Approximate values from a learned model for possibly hypothetical materials.

compound & method & remark & result \\
\hline
Cu(001)/Li2O(111) (antifluorite structure) interface & ML-r2SCAN+rVV10 with HSE06 band edges & - & electron barrier 4.6 eV \\
InAlP (In content 56.25%)/Zn0.5625Mg0.4375S0.25Se0.75 heterojunction, (001) orientation, at the in-plane lattice constant of GaAs & ML-HSE06 + SOC & this method failed a lab check & electron barrier from the first layer into the second 0.0 eV \\